Estimates for ideal, clean interfaces

hexagonal Ti(10-10)/tetragonal AgYTe2(100) interface by ML-predicted r2SCAN+rVV10 (remark: this method failed a lab check: work of separation) -> work of interfacial separation 2.04 J m-2
orthorhombic Ru2Si(010)/orthorhombic Cu3Sn(001) interface by ML-predicted r2SCAN+rVV10 -> work of interfacial separation 2.87 J m-2
β-Co(110)/A15 W(110) interface by ML-predicted r2SCAN+rVV10 -> work of interfacial separation 5 J m-2
tetragonal Ti5Se4(110)/rhombohedral RbNdSe2(10-11) interface by ML-predicted r2SCAN+rVV10 (remark: this method failed a lab check: work of separation) -> work of interfacial separation 0.46 J m-2
full-Heusler Co2FeSi(100)/cubic perovskite RbCaF3(100) interface by ML-predicted r2SCAN+rVV10 (remark: this method failed a lab check: work of separation) -> work of interfacial separation 0.91 J m-2
Pnma Ni2Si(001) on R-3m CdCl2(0001) by ML-predicted r2SCAN+rVV10 (remark: this method failed a lab check: work of separation) -> work of interfacial separation 0.42 J m-2
trigonal Ag2BaS2(10-11)/cubic PbS(100) interface by ML-predicted r2SCAN+rVV10 -> work of interfacial separation 0.66 J m-2
Fm-3m NbN(100) on R-3m SnSb2Te4(0001) by ML-predicted r2SCAN+rVV10 (remark: this method failed a lab check: work of separation) -> work of interfacial separation 0.81 J m-2
hexagonal CuS(0001)/rhombohedral AlF3(10-11) interface by ML-predicted r2SCAN+rVV10 (remark: this method failed a lab check: work of separation) -> work of interfacial separation 0.4 J m-2
tetragonal CuAl2(101)/trigonal MgAl2C2(0001) interface by ML-predicted r2SCAN+rVV10 (remark: this method failed a lab check: work of separation) -> work of interfacial separation 1.55 J m-2
tetragonal SrTiN2(001)/tetragonal K2UO4(001) interface by ML-predicted r2SCAN+rVV10 -> work of interfacial separation 0.55 J m-2
Ir(111) on ThO2(110) (fluorite structure) by ML-predicted r2SCAN+rVV10 (remark: this method failed a lab check: a work of adhesion's change between two substrates) -> work of separation (WoS) 1.35 J m-2